Predictions of a model fitted to DFT for known or invented materials (not calculations)

Q: What does ML-r2SCAN give for Nb3Sb on amorphous SiO2 (remark: a learned potential made the glass)?
A: The W_sep (unrelaxed) is 0.5 J m⁻².

Q: What does ML-r2SCAN give for HfRh on amorphous Al2O3 with 2 O/nm² between them (remark: a learned potential made the glass)?
A: The W_sep (unrelaxed) is 3.2 J m⁻².

Q: What does ML-r2SCAN give for a crystalline Zr3TaN4/a-HfO2 gate stack, interfacial oxygen 2 nm⁻² (remark: a learned potential made the glass)?
A: The W_sep (unrelaxed) is 3.9 J m⁻².

Q: What does ML-r2SCAN give for a Tc3W/a-Al2O3 gate stack (remark: a learned potential made the glass)?
A: The W_sep (unrelaxed) is 2.2 J m⁻².

Task: estimate the ML-r2SCAN result for a crystalline Ag3MoN4/a-HfO2 gate stack, interfacial oxygen 2 nm⁻² (remark: a learned potential made the glass).
Answer: W_sep (unrelaxed) 2.4 J m⁻²

Task: estimate the ML-r2SCAN result for a Cu3La/a-ZrO2 gate stack (remark: a learned potential made the glass).
Answer: W_sep (unrelaxed) 2.9 J m⁻²

Task: estimate the ML-r2SCAN result for a Ba3Pb/a-SiO2 gate stack (remark: a learned potential made the glass).
Answer: W_sep (unrelaxed) 2.6 J m⁻²

Task: estimate the ML-r2SCAN result for a Rh3Ir/a-ZrO2 gate stack (remark: a learned potential made the glass).
Answer: W_sep (unrelaxed) 1.8 J m⁻²

Task: estimate the ML-r2SCAN result for a Pt3Tc/a-ZrO2 gate stack (remark: a learned potential made the glass).
Answer: W_sep (unrelaxed) 2.0 J m⁻²

Q: What does ML-r2SCAN give for a largely disordered LaZr/a-ZrO2 gate stack (remark: a learned potential made the glass)?
A: The W_sep (unrelaxed) is 4.2 J m⁻².

Task: estimate the ML-r2SCAN result for a Be3V/a-ZrO2 gate stack (remark: a learned potential made the glass).
Answer: W_sep (unrelaxed) 3.3 J m⁻²

Q: What does ML-r2SCAN give for a crystalline MgW/a-Al2O3 gate stack (remark: a learned potential made the glass)?
A: The W_sep (unrelaxed) is 2.6 J m⁻².

Q: What does ML-r2SCAN give for an AgIn/a-HfO2 gate stack (remark: a learned potential made the glass)?
A: The W_sep (unrelaxed) is 0.5 J m⁻².

Task: estimate the ML-r2SCAN result for crystalline Zr3V on amorphous Al2O3 (remark: a learned potential made the glass).
Answer: W_sep (unrelaxed) 4.0 J m⁻²

Q: What does ML-r2SCAN give for a crystalline Ru3ScC4/a-Al2O3 gate stack, interfacial oxygen 7 nm⁻² (remark: a learned potential made the glass)?
A: The W_sep (unrelaxed) is 2.2 J m⁻².

Q: What does ML-r2SCAN give for a FeSc/a-Al2O3 gate stack (remark: a learned potential made the glass)?
A: The W_sep (unrelaxed) is 3.3 J m⁻².

Q: What does ML-r2SCAN give for a W3Zr/a-HfSiO4 gate stack, interfacial oxygen 7 nm⁻² (remark: a learned potential made the glass)?
A: The W_sep (unrelaxed) is 1.8 J m⁻².

Task: estimate the ML-r2SCAN result for a crystalline W3Zr/a-ZrO2 gate stack, interfacial oxygen 4.5 nm⁻² (remark: a learned potential made the glass).
Answer: W_sep (unrelaxed) 3.8 J m⁻²

Q: What does ML-r2SCAN give for a BaCu/a-HfO2 gate stack (remark: a learned potential made the glass)?
A: The W_sep (unrelaxed) is 2.2 J m⁻².

Task: estimate the ML-r2SCAN result for a largely disordered PtTi/a-Al2O3 gate stack (remark: a learned potential made the glass).
Answer: W_sep (unrelaxed) 3.5 J m⁻²

Q: What does ML-r2SCAN give for a Ta3Lu/a-SiO2 gate stack (remark: a learned potential made the glass)?
A: The W_sep (unrelaxed) is 2.9 J m⁻².

Task: estimate the ML-r2SCAN result for a NiRe/a-Al2O3 gate stack (remark: a learned potential made the glass).
Answer: W_sep (unrelaxed) 1.7 J m⁻²

Q: What does ML-r2SCAN give for a Pd3Ba/a-ZrO2 gate stack, interfacial oxygen 4.5 nm⁻² (remark: a learned potential made the glass)?
A: The W_sep (unrelaxed) is 2.7 J m⁻².

Task: estimate the ML-r2SCAN result for a largely disordered CrHf/a-HfSiO4 gate stack (remark: a learned potential made the glass).
Answer: W_sep (unrelaxed) 3.3 J m⁻²

Q: What does ML-r2SCAN give for a crystalline V3Pt/a-Al2O3 gate stack (remark: a learned potential made the glass)?
A: The W_sep (unrelaxed) is 3.1 J m⁻².

Q: What does ML-r2SCAN give for NiSc on amorphous ZrO2 with 7 O/nm² between them (remark: a learned potential made the glass)?
A: The W_sep (unrelaxed) is 3.9 J m⁻².

Q: What does ML-r2SCAN give for a HfCa/a-HfO2 gate stack (remark: a learned potential made the glass)?
A: The W_sep (unrelaxed) is 3.0 J m⁻².

Task: estimate the ML-r2SCAN result for a Sn3Ti/a-ZrO2 gate stack, interfacial oxygen 4.5 nm⁻² (remark: a learned potential made the glass).
Answer: W_sep (unrelaxed) 2.9 J m⁻²

Task: estimate the ML-r2SCAN result for a Cr3Ta/a-Al2O3 gate stack (remark: a learned potential made the glass).
Answer: W_sep (unrelaxed) 2.7 J m⁻²

Q: What does ML-r2SCAN give for largely disordered Al3Lu on amorphous HfO2 (remark: a learned potential made the glass)?
A: The W_sep (unrelaxed) is 2.6 J m⁻².

Task: estimate the ML-r2SCAN result for a Nb3In/a-Al2O3 gate stack (remark: a learned potential made the glass).
Answer: W_sep (unrelaxed) 1.1 J m⁻²

Q: What does ML-r2SCAN give for a crystalline ReC/a-HfO2 gate stack (remark: a learned potential made the glass)?
A: The W_sep (unrelaxed) is 1.7 J m⁻².